Estimates for ideal, clean interfaces

## hexagonal Dy (101̄0) on a CsCl-type YAg (110) substrate
ML-estimated r²SCAN+rVV10 results
work of separation: 1.9 J/m^2

## tetragonal PbTiO₃ (100) on a trigonal SrZn₂As₂ (101̄1) substrate
ML-estimated r²SCAN+rVV10 results
work of separation: 1.22 J/m^2

## C2/m Sc2Si2O7(010) on P-3m1 SnSe2(0001)
ML-estimated r²SCAN+rVV10 results
work of separation: 0.41 J/m^2

## rhombohedral MgPSe₃ (0001) on a trigonal MgO₂H₂ (0001) substrate
ML-estimated r²SCAN+rVV10 results
work of separation: 0.23 J/m^2

## Sn(100) on Si2N2O(110) (sinoite structure)
ML-estimated r²SCAN+rVV10 results
remark: this method failed its lab check
work of separation: 1.08 J/m^2

## rhombohedral Ba₂NF (011̄2) on an orthorhombic AgCuS (100) substrate
ML-estimated r²SCAN+rVV10 results
work of separation: 0.73 J/m^2

## hexagonal Ta₂AlC (0001) on a face-centered cubic Pt (111) substrate
ML-estimated r²SCAN+rVV10 results
work of separation: 6.36 J/m^2

## Sc(0001) on Nb-ended NbB2(0001) (aluminium diboride structure)
ML-estimated r²SCAN+rVV10 results
remark: this method has passed no lab check, and failed one on pairs that react
work of separation: 4.05 J/m^2

## P6422 TaSi2(10-10) on F-43m CuCl(110)
ML-estimated r²SCAN+rVV10 results
remark: this method failed a lab check: work of separation
work of separation: 1.93 J/m^2

## Ga (010) on top of TaC (110)
ML-estimated r²SCAN+rVV10 results
remark: this method has passed no lab check, and failed one on pairs that react
work of separation: 3.02 J/m^2

## hexagonal YB₂ (101̄1) on a wurtzite-derived Zn₂PN₃ (100) substrate
ML-estimated r²SCAN+rVV10 results
remark: this method failed a lab check: work of separation
work of separation: 1.71 J/m^2

## P6/mmm NbB2(10-11) on P63/mmc Sc2O2S(0001)
ML-estimated r²SCAN+rVV10 results
remark: this method failed a lab check: work of separation
work of separation: 0.86 J/m^2

## D0a Cu₃Al (100) on a trigonal Sb₂Te (0001) substrate
ML-estimated r²SCAN+rVV10 results
work of separation: 1.03 J/m^2

## Fm-3m Ag(100) on P6/mmm TiB2(10-12)
ML-estimated r²SCAN+rVV10 results
work of separation: 2.37 J/m^2

## A15 Cr₃Si (110) on a monoclinic SrNb₂O₆ (010) substrate
ML-estimated r²SCAN+rVV10 results
remark: this method failed a lab check: work of separation
work of separation: 2.62 J/m^2

## orthorhombic MoO₃ (100) on a cubic perovskite KMgH₃ (110) substrate
ML-estimated r²SCAN+rVV10 results
work of separation: 0.57 J/m^2